Estimates, from a fitted model

For each compound: ML-estimated temperature of fusion [kelvin]; ML-estimated Debye temperature [K]; ML-estimated volume modulus [GPa]
Cd6W (Fm-3m) 1001, 212, 74
Cs2Pt2O3 1188, 159, 38
Zr3Ag7SbS11 1153, 202, 53
K5F3 (I4/mcm) 822, 228, 19
Zn6Pd2Au3 (P-1) 1062, 243, 130
InCoHg2 753, 167, 90
strontium nitride 1527, 292, 61
V2.2Ge1.8 1690, 486, 140